Surrogate-model predictions

When R-3m NaHoS2(10-14) on Pnma SrZrO3(010) is calculated with ML-estimated r²SCAN+rVV10, the ideal work of separation (W_sep) is 1.51 J/m^2.